a-Al23.5Ti13.8O62.8 | ML-r2SCAN+rVV10 (remark: a learned potential made the glass) | density: 3.5 g/cm³
amorphous Si14Te54Se32 | ML-r2SCAN+rVV10 (remark: a learned potential made the glass) | density: 4.8 g/cm³
amorphous As41Al16Se36S7 | ML-r2SCAN+rVV10 (remark: a learned potential made the glass) | density: 4.2 g/cm³
amorphous Si17S83 | ML-r2SCAN+rVV10 (remark: a learned potential made the glass) | density: 2.0 g/cm³
a-Ge26.7In8O65.3 | ML-r2SCAN+rVV10 (remark: a learned potential made the glass) | density: 4.6 g/cm³
a-In16B8.9P7.1Al5.2O62.8 | ML-r2SCAN+rVV10 (remark: a learned potential made the glass) | density: 4.5 g/cm³
a-Si20Hf13.3O66.7 | ML-r2SCAN+rVV10 (remark: a learned potential made the glass) | density: 4.8 g/cm³
a-Si14.6Al11.7Hf10.2O56.6N7 | ML-r2SCAN+rVV10 (remark: a learned potential made the glass) | density: 4.8 g/cm³